These calculated values have been blurred a little, so none is exact.

[approximate HSE06] The Eb (neutral pair from neutral constituents, energy cost of separating the pair) for a hydrogen–aluminum defect pair (H_i–Al_Si) in elemental silicon (Si) is about 2.0 eV.
The Eb (neutral pair from neutral constituents, energy cost of separating the pair) that approximate HSE06 assigns to B on Si's site next to B on Si's site in zinc-blende SiGe (F-43m, an ordered alloy) (remark: B_Si–B_Si(-2) can rearrange into a lower defect; B_Si(-1) can rearrange into a lower defect) is about -0.19 eV.
The Eb (neutral pair from neutral constituents, energy cost of separating the pair) that approximate HSE06 assigns to a nitrogen–germanium defect pair (NSi–GeSi) in elemental silicon (Si) is about 0.61 eV.
Our approximate HSE06 estimate of the Eb (neutral pair from neutral constituents, energy cost of separating the pair) for N on Si's site next to interstitial N in diamond cubic Si (Fd-3m) is about 2.37 eV.
For the Eb (neutral pair from neutral constituents, energy cost of separating the pair) for an iron–germanium defect pair (Fe_i–Ge_Si) in elemental silicon (Si), the approximate HSE06 value is 0.24 eV.
In the case of a magnesium–gallium defect pair (MgTi–GaTi) in rutile titania (remark: sensitive to the host's soft mode; Ga_Ti–Mg_Ti(0) may not be converged), the Eb (neutral pair from neutral constituents, energy cost of separating the pair) from approximate HSE06 is about 0.04 eV.
Using approximate HSE06, we find that the Eb (neutral pair from neutral constituents, energy cost of separating the pair) for a nitrogen–nitrogen defect pair (NO–NO) in theta-aluminium oxide is 1.9 eV.
With approximate HSE06, the Eb (neutral pair from neutral constituents, energy cost of separating the pair) for As on Ge's site next to B on Ge's site in diamond-cubic Ge (Fd-3m) is 1.2 eV.
Q: What is the approximate HSE06 Eb (neutral pair from neutral constituents, energy cost of separating the pair) for a fluorine–arsenic defect pair (FO–AsGe) in argutite (germanium oxide)? A: 1.45 eV.
The Eb (neutral pair from neutral constituents, energy cost of separating the pair) that approximate HSE06 assigns to a zirconium–magnesium defect pair (ZrHf–MgHf) in o-hafnium dioxide (Pca2_1, orthorhombic) (remark: the host may rearrange around Mg_Hf(0)) is about 0.6 eV.
Estimated Eb (neutral pair from neutral constituents, energy cost of separating the pair) for a zirconium–fluorine defect pair (ZrLa–FO) in hexagonal lanthanum(III) oxide (remark: a level of F_O(0) may be missing; a level of Zr_La(0) may be missing) (approximate HSE06): 0.60 eV.
Note on a nitrogen–nitrogen defect pair (NSe–NSe) in 2H-tungsten(IV) selenide: Eb (neutral pair from neutral constituents, energy cost of separating the pair) with approximate HSE06 is 0.35 eV.
Note that the approximate HSE06 Eb (neutral pair from neutral constituents, energy cost of separating the pair) for a magnesium–magnesium defect pair (MgHf–MgHf) in monoclinic hafnium dioxide (remark: the host may rearrange around Mg_Hf–Mg_Hf(0)) is 0.74 eV.
Our approximate HSE06 estimate of the Eb (neutral pair from neutral constituents, energy cost of separating the pair) for a phosphorus–gallium defect pair (PSi–GaSi) in α-quartz silicon dioxide (P3_221, trigonal) is about 6.64 eV.
The value we adopt for the approximate HSE06 Eb (neutral pair from neutral constituents, energy cost of separating the pair) of C on N's site next to O on N's site in h-BN (P63/mmc) is 3.8 eV.
The approximate HSE06 value of the Eb (neutral pair from neutral constituents, energy cost of separating the pair) for a zinc–sodium defect pair (Zn_i–Na_Zn) in zinc(II) oxide (ZnO) (remark: Na_Zn–Zn_i(+1) has rearranged away from the named sites; a level of Na_Zn may be missing) is about 5.1 eV.
In the approximate HSE06 description of a hydrogen–germanium defect pair (H_i–Ge_Al) in aluminium nitride (AlN), the Eb (neutral pair from neutral constituents, energy cost of separating the pair) is 4.02 eV.
Evaluating the Eb (neutral pair from neutral constituents, energy cost of separating the pair) for Ca on Al's site next to interstitial H in α-Al2O3 (R-3c) with approximate HSE06 gives 5.98 eV.
